* CaHf(VO4)2 in R-3: ML-r2SCAN meta-GGA estimated derivative of the band gap with respect to ln V -0.77 eV
* Na2P2S6 in Immm: ML-r²SCAN+rVV10 estimated derivative of the band gap with respect to ln V 1.09 eV
* CoRaBaF7 in P2/c: ML-r²SCAN+U estimated derivative of the band gap with respect to ln V 0.54 eV
* Cr2BeGeO6 in R3: ML-r²SCAN+U estimated derivative of the band gap with respect to ln V -3.55 eV